About these data: all values are estimated by a machine-learned model of the named method and are neither calculated nor measured. Some random noise has been added.

According to ML-HSE06, the binding energy of the added interstitial for an interstitial S atom attached to a dopant-vacancy complex of composition N4V in Si (remark: all defects neutral) equals 1.4 eV.
Within the ML-r2SCAN approximation, the best-site segregation energy for Nb3Pt on Si(001) with Fe at an interstitial site at the interface (remark: an idealized interface) takes the value -2.4 eV.
ML-HSE06 pair stabilization energy (energy saved by combining two neutral defects into a neutral complex) for GaP with an extra Sc atom between lattice sites sitting right next to the Te_P substitutional defect: -0.2 eV.
[ML-r2SCAN] The best-site segregation energy for interstitial Pt at an interface site in the Rh (fcc)/Ge(001) stack (remark: an idealized interface) is about -1.8 eV.
Within ML-r2SCAN, the interface segregation energy for Ta (bcc) on Ge(110) with an extra W atom between lattice sites at the interface (remark: an idealized interface) comes to about -3.7 eV.
Result for interstitial Co with substitutional Al on the La site as its nearest neighbour in hexagonal La2O3 (remark: all defects neutral), ML-HSE06 level, defect-pair binding energy: about 1.42 eV.
We report the ML-r2SCAN energy of segregation (dopant at the optimal interface site minus dopant in the semiconductor) for an extra H atom between lattice sites at the plane of contact between amorphous SiO2 and SiGe3(001) (remark: an idealized interface; a learned potential made the glass) as about -1.2 eV.
